Learned estimates of DFT results for materials that may not exist.

We ran ML-r2SCAN+rVV10 on BaCuSnS3 [P21/m, No. 11] and found that its states at Fermi level with spin-orbit coupling is 0.447 per eV per atom.
When YAg2Sn [Fm-3m] is calculated with ML-r2SCAN, the states at Fermi level with spin-orbit coupling is 0.307 per eV per atom.
When Li3Pt2Tl3 [P-62m, No. 189] is calculated with ML-r2SCAN, the states at Fermi level with spin-orbit coupling is 0.356 per eV per atom.
We ran ML-r2SCAN on Au6InPd [I4/mmm, No. 139] and found that its states at Fermi level with spin-orbit coupling is 0.305 per eV per atom.
We ran ML-r2SCAN on Ni7Rh2Cu2 [I4/mmm, No. 139] and found that its states at Fermi level with spin-orbit coupling is 0.90 per eV per atom.
We ran ML-r2SCAN on Pd3PtBi2 [Cmc21] and found that its states at Fermi level with spin-orbit coupling is 0.401 per eV per atom.
We ran ML-r2SCAN on Sc2PdCuSn2 [Pm] and found that its states at Fermi level with spin-orbit coupling is 0.415 per eV per atom.
When VPtGa2 [P4/mmm, No. 123] is calculated with ML-r2SCAN, the states at Fermi level with spin-orbit coupling is 0.392 per eV per atom.